Estimates, from a fitted model

Columns: ML-estimated bandgap [eV]; ML-estimated Debye temperature Θ_D [kelvin]; ML-estimated highest zone-centre phonon frequency [cm⁻¹]; ML-estimated bulk modulus K [GPa]; ML-estimated mean atomic volume [Å³]
Er2P4S16Sr3 | 3.14 263 580 38 23.4
Zn0.62Ba0.38WO4 (space group P2/c) | 3.78 314 920 110 12.73
Lu2Zn0.8Cd0.2S4 | 2.66 261 360 78 22.9
BrLaSe | 2.88 205 200 45 29.6
Al5As9Eu3Ga6P4 | 1.31 302 410 66 22.7
Cs3Hg0.06Cd1.94Cl7 | 4.54 172 270 23 31.2
Cs2PbI6 | 1.69 95.7 140 11 45.8
LiScTe2 | 1.16 232 290 36 25.8
K0.7Cu0.3AuSe4 | 1.33 160 270 23 26.8
Hg0.365Sc0.1812Cr0.2718S | 1.30 220 400 57 20.8
K2LiInP2 | 1.64 294 380 30 25.0
HgTb2Te4 | 0.75 149 170 43 33.0
MnSe3Si | 2.19 211 550 37 23.3
BiKNb2Se6 | 0.74 169 280 33 26.1
Al0.05Fe0.95NaO8W2 | 2.31 360 970 90 12.75
Ba1.88Hg0.12YInTe5 | 1.31 171 200 32 35.4
Br6O2Pb5 | 2.99 120 390 21 28.7
Cd0.98Ag0.02Te | 1.48 157 150 40 33.3
BaZnGeTe4 | 1.11 163 240 24 34.0
Sr2CaPtWO8 | 2.26 372 830 130 12.82
AsSbSe3 | 1.31 180 250 28 25.9
K2InAgBr6 | 2.59 145 210 22 32.0
As4Cd3Dy2S16 (space group Pbcn) | 2.23 225 440 32 23.8
HgLiPS4 (space group I-4) | 2.96 223 550 33 21.9
Rb0.6Cs0.4SmTe2 | 2.13 161 150 27 39.1
Cu2O7Os2 | 0.30 399 710 180 10.66
Pb2SbS0.85Se1.15I3 | 1.66 130 250 22 33.2
Cl11IrSe3 | 2.22 149 410 11 26.7
Ag3F16Sn3 | 4.18 211 620 25 14.96
AsSbPt | 0.27 326 250 180 19.89
SnSb1.84Bi0.16Te4 (space group R-3m) | 0.32 167 160 33 31.9
AsMnSe3 | 1.58 195 290 33 23.8